Task: estimate the ML-r2SCAN result for tetragonal NbTiScO6 (space group P42nm).
Answer: electron Frohlich coupling 3.44

Task: estimate the ML-r2SCAN result for orthorhombic Al4NiDy (space group Cmcm).
Answer: elastic constant (C12) 48 GPa

Q: What does ML-r2SCAN give for monoclinic TaMgLaSrO6 (space group Pc)?
A: The formation energy with spin-orbit coupling is -3.42 eV/atom.

Task: estimate the ML-r2SCAN+rVV10 result for Rb4GeF6 (space group R-3c).
Answer: hole mass (in the ab plane) 12.9 m_e

Task: estimate the ML-r2SCAN result for BaIrInGe (space group P4/nmm).
Answer: mean sound speed 1.93 km/s

Q: What does ML-PBEsol give for Ta6Si2B3Mo4 (space group Cmcm)?
A: The Young's modulus is 387 GPa.

Q: What does ML-r2SCAN+rVV10 shifted to the HSE06 gap give for monoclinic C14H16N6Se4 (space group P21)?
A: The birefringence at 589 nm is 0.48.

Task: estimate the ML-r2SCAN result for orthorhombic Mg9Zr2Sr3 (space group Immm).
Answer: interband ε2 (2 eV) 12.8

Task: estimate the ML-r2SCAN result for hexagonal Cu5Ni4Sc2 (space group P63mc).
Answer: absorption of a small sphere in water (700 to 1350 nm) 4.34 μm²/μm³

Q: What does ML-r2SCAN give for Ti4AgFe3 (space group P4/mmm)?
A: The Debye temperature is 400 K.

Q: What does ML-HSE06 give for AgNOF4 (space group I4cm)?
A: The estimated least direct gap is 3.53 eV.

Task: estimate the ML-r2SCAN result for cubic Mg3Co21TeIr7Pd30 (space group F-43m).
Answer: reflectance (650 nm) 65.1 %

Task: estimate the ML-r2SCAN and HSE06 result for tetragonal CuRb2Cs4Si2O8 (space group P42/mnm).
Answer: strongest infrared line 906 cm-1

Task: estimate the ML-r2SCAN shifted to the HSE06 gap result for monoclinic CaSnAs2O8 (space group C2/m).
Answer: onset of direct absorption at 1 per μm 5.02 eV

Q: What does ML-HSE06 + spin-orbit coupling give for a GaSb0.8125P0.1875/Zn0.0625Mg0.9375S0.5Se0.5 heterostructure, coherently strained to (001)-oriented GaAs?
A: The estimated first layer's gap is 0.72 eV.

Q: What does ML-r2SCAN give for tetragonal Ir3Ni4V2Al6 (space group P4/mmm)?
A: The highest plasma frequency is 3.33 eV.

Q: What does ML-r2SCAN give for orthorhombic NaLaC2O6 (space group Pmc21)?
A: The vibrational free energy (298 K) is 71 meV/atom.

Q: What does ML-r2SCAN+U give for monoclinic Sc4FePb3Cu4Lu4O20 (space group Pm)?
A: The magnetisation is 0.002 T.

Task: estimate the ML-r2SCAN+rVV10 and r2SCAN result for tetragonal Sn3Ba2S8 (space group P42mc).
Answer: hole Frohlich coupling 3.3

Q: What does ML-r2SCAN shifted to the HSE06 gap give for orthorhombic Ag8TeO6 (space group Pmn21)?
A: The efficiency of an ideal solar cell 0.5 μm thick by direct absorption is 23.6 %.

Q: What does ML-r2SCAN+rVV10 give for orthorhombic TaBa3P3O (space group Pnma)?
A: The vibrational free energy (200 K) is 8.1 meV/atom.

Task: estimate the ML-r2SCAN result for NbPd3Cu2 (space group P4/mmm).
Answer: rms Fermi velocity 5.44 ×10⁵ m/s

Task: estimate the ML-r2SCAN result for tetragonal Co2CrV (space group P4/mmm).
Answer: absorption of a small sphere in water (700 to 1350 nm) 3.40 μm²/μm³

Q: What does ML-r2SCAN+rVV10 give for hexagonal Hf2Ag4SiBi3 (space group P63/mmc)?
A: The highest plasma frequency is 3.97 eV.